# Values estimated by a neural network for known or invented materials (not calculations)

ML-r2SCAN run on V5Cu8 [R-3m, no. 166] finished: ρλ = 19 ×10⁻¹⁶ Ω m²